1. Pca21 HfO2(100) on R-3m CdCN2(01-12): ML-r2SCAN+rVV10 interface dipole 1.19 eV
2. Fd-3m C(100) on R-3c Al2O3(01-12): ML-r2SCAN+rVV10 interface dipole 2.10 eV
3. ZnO(11$\bar{2}$0) [P6$_3$mc]/AgCoO$_2$(0001) [P6$_3$/mmc] interface: ML-r2SCAN+rVV10 interface dipole 0.70 eV
4. Fm-3m LaN(100) on C2/c Ba2ZnO3(001): ML-r2SCAN+rVV10 interface dipole 0.63 eV
5. AgYTe$_2$(001) [P$\bar{4}$2$_1$m]/CdSe(10$\bar{1}$0) [P6$_3$mc] interface, lattice match 2: ML-r2SCAN+rVV10 interface dipole -0.47 eV
6. P-3m1 Sb2Te(0001) on Fm-3m SnTe(111): ML-r2SCAN+rVV10 interface dipole 0.07 eV
7. HfO$_2$(100) [P4$_2$/nmc]/SnSe(100) [Pnma] interface: ML-r2SCAN+rVV10 interface dipole -0.61 eV
8. P4/mmm PdHg(101) on Cmc21 Si2N2O(100), fit 2: ML-r2SCAN+rVV10 interface dipole -3.97 eV